Estimates for ideal, clean interfaces

[ML-predicted r2SCAN+rVV10] R-3m CuRhO2(10-11) on P-3m1 SnS2(0001): work per unit area to separate the interface into two free surfaces = 0.36 J/m2
[ML-predicted r2SCAN+rVV10] I-42d ZnSiAs2(110) on Cmcm InBr(110): work per unit area to separate the interface into two free surfaces = 0.49 J/m2
[ML-predicted r2SCAN+rVV10] P42/mnm IrO2(100) on Pm-3m SrMnO3(110) (remark: this method failed a lab check: work of separation): work per unit area to separate the interface into two free surfaces = 2.93 J/m2
[ML-predicted r2SCAN+rVV10] Sr4As2O (001) [I4/mmm] covered by TaSi2 (10-10) [P6_422] (remark: this method failed a lab check: work of separation): work per unit area to separate the interface into two free surfaces = 1.7 J/m2
[ML-predicted r2SCAN+rVV10] NdN (100) [Fm-3m] covered by Fe2B (001) [I4/mcm] (remark: this method failed a lab check: work of separation): work per unit area to separate the interface into two free surfaces = 3.41 J/m2
[ML-predicted r2SCAN+rVV10] GaN (11-20) [P6_3mc] covered by K (100) [Im-3m] (remark: this method failed a lab check: work of separation): work per unit area to separate the interface into two free surfaces = 0.82 J/m2
[ML-predicted r2SCAN+rVV10] TaN (100) [Fm-3m] covered by SrGa4 (112) [I4/mmm]: work per unit area to separate the interface into two free surfaces = 1.57 J/m2
[ML-predicted r2SCAN+rVV10] SrO (100) [Fm-3m] covered by Ca (100) [Fm-3m] (remark: this method failed a lab check: work of separation): work per unit area to separate the interface into two free surfaces = 0.67 J/m2
[ML-predicted r2SCAN+rVV10] IrSi (010) [Pnma] covered by Na (110) [Im-3m]: work per unit area to separate the interface into two free surfaces = 1.65 J/m2
[ML-predicted r2SCAN+rVV10] ZrN (100) [Fm-3m] covered by TaGe2 (10-10) [P6_222]: work per unit area to separate the interface into two free surfaces = 2.54 J/m2
[ML-predicted r2SCAN+rVV10] Co (10-10) [P6_3/mmc] covered by YbSi2 (11-20) [P6/mmm]: work per unit area to separate the interface into two free surfaces = 3.1 J/m2
[ML-predicted r2SCAN+rVV10] Fm-3m Na2Se(111) on Fd-3m Ge(100): work per unit area to separate the interface into two free surfaces = 0.57 J/m2
[ML-predicted r2SCAN+rVV10] AgScO2 (01-12) [R-3m] covered by TiAl (001) [P4/mmm] (remark: this method failed a lab check: work of separation): work per unit area to separate the interface into two free surfaces = 3.04 J/m2
[ML-predicted r2SCAN+rVV10] Mo (100) [Im-3m] covered by NbIr3 (100) [Pm-3m]: work per unit area to separate the interface into two free surfaces = 5.48 J/m2
[ML-predicted r2SCAN+rVV10] Ge (111) [Fd-3m] covered by TbAs (100) [Fm-3m] (remark: this method failed a lab check: work of separation): work per unit area to separate the interface into two free surfaces = 1.1 J/m2
[ML-predicted r2SCAN+rVV10] Rh (110) [Fm-3m] covered by TbAs (100) [Fm-3m]: work per unit area to separate the interface into two free surfaces = 3.08 J/m2
[ML-predicted r2SCAN+rVV10] Pm-3m HfIr3(111) on P21/c MoO2(100): work per unit area to separate the interface into two free surfaces = 2.77 J/m2
[ML-predicted r2SCAN+rVV10] GaAsO4 (01-12) [P3_121] covered by NiMnSb (110) [F-43m] (remark: this method failed a lab check: work of separation): work per unit area to separate the interface into two free surfaces = 1.36 J/m2
[ML-predicted r2SCAN+rVV10] Cu (100) [Fm-3m] covered by Ti2AlN (0001) [P6_3/mmc]: work per unit area to separate the interface into two free surfaces = 4.52 J/m2
[ML-predicted r2SCAN+rVV10] Pd7Se4 (010) [P2_12_12] covered by Pt2Si (112) [I4/mmm]: work per unit area to separate the interface into two free surfaces = 2.36 J/m2
[ML-predicted r2SCAN+rVV10] Re (10-10) [P6_3/mmc] covered by V3Sn (110) [Pm-3n]: work per unit area to separate the interface into two free surfaces = 5.94 J/m2
[ML-predicted r2SCAN+rVV10] I4/mmm MoSi2(001) on R32 Ni3Se2(11-20): work per unit area to separate the interface into two free surfaces = 3.86 J/m2
[ML-predicted r2SCAN+rVV10] Ir3Ge7 (100) [Im-3m] covered by SrRuO3 (010) [Pnma]: work per unit area to separate the interface into two free surfaces = 1.73 J/m2
[ML-predicted r2SCAN+rVV10] Zr3Si (100) [P4_2/n] covered by ThTe (110) [Pm-3m]: work per unit area to separate the interface into two free surfaces = 2.44 J/m2
[ML-predicted r2SCAN+rVV10] ZrO2 (111) [Fm-3m] covered by PtSn2 (110) [Fm-3m] (remark: this method failed a lab check: work of separation): work per unit area to separate the interface into two free surfaces = 0.44 J/m2
[ML-predicted r2SCAN+rVV10] Fd-3m SrPd2(110) on F-43m InSb(110) (remark: this method failed a lab check: work of separation): work per unit area to separate the interface into two free surfaces = 1.67 J/m2
[ML-predicted r2SCAN+rVV10] Na (110) [Im-3m] covered by Hf2Si (101) [I4/mcm]: work per unit area to separate the interface into two free surfaces = 1.01 J/m2
[ML-predicted r2SCAN+rVV10] ZrO2 (110) [Fm-3m] covered by La (100) [Fm-3m] (remark: this method failed a lab check: work of separation): work per unit area to separate the interface into two free surfaces = 1.68 J/m2
[ML-predicted r2SCAN+rVV10] interface between Ta (110) and WO3 (001) (remark: this method failed a lab check: a work of adhesion's change between two substrates): reversible work per unit area to separate the interface into two free surfaces = 2.87 J/m2
[ML-predicted r2SCAN+rVV10] BaMg2P2 (0001) [P-3m1] covered by Pd3Te2 (021) [Cmcm] (remark: this method failed a lab check: work of separation): work per unit area to separate the interface into two free surfaces = 1.4 J/m2
[ML-predicted r2SCAN+rVV10] CaSe (100) [Fm-3m] covered by V3B4 (110) [Immm] (remark: this method failed a lab check: work of separation): work per unit area to separate the interface into two free surfaces = 1 J/m2
[ML-predicted r2SCAN+rVV10] Ba3TiS5 (001) [I4/mcm] covered by Al (100) [Fm-3m] (remark: this method failed a lab check: work of separation): work per unit area to separate the interface into two free surfaces = 0.8 J/m2